These calculated values have been blurred a little, so none is exact

{"compound": "monoclinic hafnium(IV) oxide", "system": "H_i-N_O associate", "method": "approximate DFT-HSE06", "binding energy (positive if they attract) (N_O(+1) + H_i(+1) → N_O–H_i(+2)) [eV]": 0.98}